Q: What does ML-r²SCAN+rVV10 with HSE06 band edges give for BiOBr monolayer/Bi(01-12) (remark: this method failed a lab check)?
A: The electron barrier height is -0.34 eV.

Q: What does ML-r²SCAN+rVV10 with HSE06 band edges give for ZrS₃ monolayer/Ni(100) (remark: this method failed a lab check)?
A: The electron barrier height is 0.21 eV.

Q: What does ML-r²SCAN+rVV10 with HSE06 band edges give for PtSe₂ monolayer/Hf(0001) (remark: this method failed a lab check)?
A: The electron barrier height is 1.34 eV.

Q: What does ML-r²SCAN+rVV10 with HSE06 band edges give for monolayer InSe on Mo(111) (remark: this method failed a lab check)?
A: The electron barrier height is 1.00 eV.